Wherever a method is named below, the value is a machine-learned estimate of what it would give, not a calculation or measurement. Some random noise has been added.

The entry for zinc at the germanium position complexed with a sulfur interstitial defect in zinc-blende Si0.5Ge0.5 (F-43m, No. 216, ordered alloy) records the ML-HSE complex binding energy for neutral pair from neutral constituents (positive if bound) as 1.3 eV.
For the rhodium(111)/lanthanum phosphate (010) junction incorporating carbon at a coverage of 2/3 ML (remark: this method failed a lab check: a work of adhesion's change between two substrates), the film-substrate work of separation (including relaxation, with the impurity remaining on the surface where it is more stable) at the ML-r2SCAN+rVV10 level of theory is 0.3 J/m2.
The segregation energy per atom (most stable interface position minus a position inside the semiconductor) obtained with ML-r²SCAN for aluminum on the Si sublattice located at the SiGe(001)/lutetium monosilicide boundary (remark: an idealized interface) is about -0.57 eV.
If you need the dopant segregation energy for RhGa on SiGe(110) with zinc on a host lattice site at the interface (remark: an idealized interface), ML-r²SCAN gives -0.95 eV.
In this work, the energy of segregation (dopant at the optimal interface site minus dopant in the semiconductor) for the cobalt disilicide/germanium(110) interface with one sodium atom in an interstitial position (remark: an idealized interface) at the ML-r²SCAN level is -0.63 eV.
Next is the Pt–Be complex (Pt_i–Be_Ge) in zinc-blende Si0.5Ge0.5 (alloy in an ordered configuration), where ML-HSE puts the binding energy of the complex (energy released on pairing) for neutral defects at 1.7 eV.
In the ML-r²SCAN description of the tin (white tin)/silicon(110) interface with the germanium-on-Si substitution (remark: an idealized interface), the segregation energy (best interface site versus semiconductor bulk, negative values favour pile-up) is 0.10 eV.
What does ML-r²SCAN give for the film-substrate work of separation (including relaxation, with the impurity remaining on the surface where it is more stable) of rhodium(001) deposited over chlorine at 12.5 atoms per nm² on aluminum fluoride (10-10) (remark: not checked against measurements)? 0.1 J/m2.
Question: For Pt$_{i}$-Ti$_{Si}$ in zircon (ZrSiO$_{4}$), what is the complex binding energy for neutral pair from neutral constituents (positive = bound) in ML-HSE? Answer: 1.4 eV.
With ML-r²SCAN, the segregation energy for the Ag_i defect located at the silicon(001)/BaSi6 boundary (remark: an idealized interface) is -2.52 eV.
